Machine-learning estimates, not calculations

Q: What does ML-estimated r2SCAN give for interstitial C in charge state -2 in Ga2O3 in C2/m (β-phase)?
A: The energy barrier for diffusion (excluding formation) is 1.56 eV.

Task: estimate the ML-estimated HSE06 result for interstitial Cl and an extra Cr atom between lattice sites side by side in 3C-SiC in F-43m (remark: shallow levels aren't counted).
Answer: +3/+2 level, VBM-referenced 0.43 eV

Q: What does estimated r2SCAN give for interstitial C diffusion in ZrO2 in P21/c (monoclinic, charge 0)?
A: The rate-limiting migration barrier is 2.12 eV.

Task: estimate the ML-estimated HSE06 result for the 1NN complex of Ba occupying one Cd site with substitutional P on the Te site in zinc-blende CdTe in F-43m (remark: shallow levels aren't counted).
Answer: transition level above valence band (+1/-1) 0.23 eV